{"compound": "As6Mn4SSi", "space_group": "Pm", "method": "ML-DFT (LDA)", "predicted band gap [eV]": 0.00}
{"compound": "CGeSc2", "space_group": "P63/mmc", "method": "ML-DFT-r2SCAN", "shear modulus [GPa]": 77}
{"compound": "BAs (001) with a PdGe overlayer", "method": "ML-r2SCAN with HSE06 band edges", "remark": "this method failed a lab check", "electron barrier [eV]": 1.37}
{"compound": "AlLaMgNi", "space_group": "Amm2", "method": "ML-DFT-r2SCAN", "plasma frequency [eV]": 2.96}